Learned estimates of DFT results for known or invented materials (not first-principles results)

| crystal | space group | case | functional | work function [eV] |
|---|---|---|---|---|
| Nb4P5 | I4/m, tetragonal | (310) face | ML-DFT (r2SCAN) | 4.49 |